Rough figures, taken from calculations and perturbed at random.

Applied to the Ba₀.₅Pb₀.₅TiO₃/BaTiO₃ heterojunction on a (001) BaTiO₃ substrate (remark: this method failed a lab check: barrier for electrons), approximate dielectric-dependent hybrid + SOC gives the electron barrier from the first layer into the second as -0.05 eV.
The approximate HSE06 functional places the metastable transition level below conduction band (+2/+1) for S on O's site next to a vacancy of O in alpha-quartz SiO2 (P3221) (remark: S_O–v_O(+2) has rearranged away from the named sites; S_O–v_O(+2) may not be converged) at about 4.16 eV.
We consider an Al-for-Hf substitution adjacent to an Y-for-Hf substitution (Al_{Hf}–Y_{Hf}) in monoclinic HfO₂ (remark: the host may rearrange around Al_Hf–Y_Hf(0)), for which the approximate HSE06 transition level above valence band (0/-2) is about 2.0 eV.
For a system consisting of B replacing Al or Ga at the interface of Al₀.₂₅Ga₀.₇₅As grown on GaAs(001) (incorporated dose: 1.56x10^14 at/cm2), the approximate r2SCAN energy relative to the main interface site (in place of Ga, in the second atomic layer of Al0.25Ga0.75As) is 0.03 eV.
With exchange and correlation described by approximate r2SCAN, the unrelaxed work of separation for LaRh/a-ZrO₂ (remark: a learned potential made the glass) is about 3.49 J/m².
Within approximate r2SCAN, the activation energy of diffusion for Ag migration by the vacancy mechanism in Ti (P63/mmc, hcp, on Ti's site, paired with a vacancy of Ti) comes to about 2.6 eV.
